Machine-learning estimates, not calculations

baddeleyite-type hafnium(IV) oxide, complex formed by a vanadium interstitial defect and Ca incorporated on the Hf sublattice
functional: ML-estimated HSE06
remark: shallow levels aren't counted
charge-state transition level (2-/3-) under the CBM: 0.3 eV

wurtzite AlN (space group P63mc), complex of a Te_N substitution and a Cl_i interstitial
functional: surrogate HSE06
remark: shallow levels aren't counted
distance of the +3/+2 level below the conduction band: 5.56 eV

HfZrO4 (space group Pc), Zr_O-K_i complex, an ordered alloy
functional: ML-predicted HSE06
remark: shallow levels aren't counted
-1/-3 thermodynamic level below the CBM: 0.21 eV

4H-SiC, Be on C's site next to interstitial O
functional: surrogate HSE06
remark: shallow levels aren't counted
energy of the +1/0 transition below the conduction band bottom: 2.55 eV